Machine-learning estimates, not calculations

| compound | space group | system | theory | remark | result |
|---|---|---|---|---|---|
| monoclinic HfO$_{2}$ | P2$_{1}$/c, No. 14 | $\mathrm{Ca_{Hf}}$–$\mathrm{Cu_{Hf}}$ pair | ML-predicted HSE06 | - | binding energy E$_{b}$ for Fermi energy at the conduction band edge (> 0 is attractive) -0.95 eV |
| HfZrO$_{4}$ | Pc, No. 7 | $\mathrm{Re_{Zr}}$–$\mathrm{Zn_{Hf}}$ pair, ordered alloy structure | estimated HSE06 | - | binding energy E$_{b}$ for neutral defects (> 0 is attractive) 5.15 eV |
| β-Ga$_{2}$O$_{3}$ | C2/m, No. 12 | $\mathrm{S_{O}}$–$\mathrm{Ta_{Ga}}$ pair | estimated HSE06 | shallow levels aren't counted | transition level ε(0/+1) measured from the VBM 3.67 eV |
| C-type Sc$_{2}$O$_{3}$ | - | $\mathrm{Mo_{Sc}}$–$\mathrm{Sn_{Sc}}$ pair | ML-estimated HSE06 | - | binding energy E$_{b}$ for Fermi energy at the conduction band edge (> 0 is attractive) -0.07 eV |
| 2H-AlN | - | $\mathrm{Cd_{Al}}$–$\mathrm{N_{i}}$ pair | surrogate HSE06 | - | binding energy E$_{b}$ for $\mathrm{Cd_{Al}}^{×}$ + $\mathrm{N_{i}}^{•}$ -> ($\mathrm{Cd_{Al}}$-$\mathrm{N_{i}}$)$^{•}$ (> 0 is attractive) 1.18 eV |
| bixbyite In$_{2}$O$_{3}$ | - | vacancy-assisted diffusion of substitutional lithium on indium sites, q = -5 | ML-predicted r2SCAN | - | migration barrier 1.63 eV |
| theta-Al$_{2}$O$_{3}$ | - | $\mathrm{V_{O}}$–$\mathrm{Be_{i}}$ pair | ML-HSE06 | - | binding energy E$_{b}$ for $\mathrm{V_{O}}^{×}$ + $\mathrm{Be_{i}}^{×}$ -> ($\mathrm{V_{O}}$-$\mathrm{Be_{i}}$)$^{×}$ (> 0 is attractive) 0.63 eV |
| diamond cubic Si | Fd-3m | vanadium (V, which isn't a vacancy) on Si's site next to interstitial Ni | ML-HSE06 | - | binding energy E$_{b}$ for $\mathrm{vanadium_{Si}}^{×}$ + $\mathrm{Ni_{i}}^{×}$ -> ($\mathrm{vanadium_{Si}}$-$\mathrm{Ni_{i}}$)$^{×}$ (> 0 is attractive) 0.3 eV |
| 3C-SiC | F-43m | Cr on C's site next to O on Si's site | estimated HSE06 | - | binding energy E$_{b}$ for $\mathrm{Cr_{C}}^{×}$ + $\mathrm{O_{Si}}^{×}$ -> ($\mathrm{Cr_{C}}$-$\mathrm{O_{Si}}$)$^{×}$ (> 0 is attractive) 2.61 eV |
| wurtzite GaN | - | $\mathrm{W_{Ga}}$–$\mathrm{O_{i}}$ pair | surrogate HSE06 | - | binding energy E$_{b}$ for neutral defects (> 0 is attractive) 2.24 eV |
| diamond-cubic Ge | - | $\mathrm{Sn_{Ge}}$–$\mathrm{Mn_{i}}$ pair | surrogate HSE06 | - | binding energy E$_{b}$ for $\mathrm{Sn_{Ge}}^{×}$ + $\mathrm{Mn_{i}}^{•}$ -> ($\mathrm{Sn_{Ge}}$-$\mathrm{Mn_{i}}$)$^{•}$ (> 0 is attractive) 0.11 eV |
| C | Fd-3m, No. 227 | $\mathrm{Mn_{i}}$–$\mathrm{Na_{i}}$ pair | ML-HSE06 | - | binding energy E$_{b}$ for $\mathrm{Mn_{i}}$′ + $\mathrm{Na_{i}}^{•}$ -> ($\mathrm{Mn_{i}}$-$\mathrm{Na_{i}}$)$^{×}$ (> 0 is attractive) 2.26 eV |
| Si$_{2}$N$_{2}$O | Cmc2$_{1}$, No. 36 | $\mathrm{Zn_{Si}}$–$\mathrm{V_{N}}$ pair | ML-estimated HSE06 | - | binding energy E$_{b}$ for $\mathrm{Zn_{Si}}$′ + $\mathrm{V_{N}}^{•}$ -> ($\mathrm{Zn_{Si}}$-$\mathrm{V_{N}}$)$^{×}$ (> 0 is attractive) 2.84 eV |
| zinc blende GaAs | F-43m, No. 216 | $\mathrm{F_{i}}$–$\mathrm{N_{i}}$ pair | surrogate HSE06 | - | binding energy E$_{b}$ for Fermi energy at the conduction band edge (> 0 is attractive) 0.09 eV |
| monoclinic ZrO$_{2}$ | - | $\mathrm{Li_{Zr}}$–$\mathrm{Ta_{Zr}}$ pair | surrogate HSE06 | - | binding energy E$_{b}$ for $\mathrm{Li_{Zr}}$′′′ + $\mathrm{Ta_{Zr}}^{×}$ -> ($\mathrm{Li_{Zr}}$-$\mathrm{Ta_{Zr}}$)′′′ (> 0 is attractive) 0.16 eV |
| wurtzite ZnO | P63mc | vacancy of O next to interstitial F | ML-predicted HSE06 | shallow levels aren't counted | transition level ε(-1/+1) measured from the VBM 2.29 eV |